Rough figures, taken from calculations and perturbed at random

formula & system & method & remark & position of the +6/+5 level above the VBM [eV] \\
\hline
A-La2O3 & first-neighbour pair formed by one N atom in place of a host O atom and Zr occupying one La site & approximate HSE06 & the host may rearrange around N_O–Zr_La(+6); N_O–Zr_La(+6) may not be converged; the host may rearrange around N_O–Zr_La(+5); N_O–Zr_La(+5) may not be converged & 0.97 \\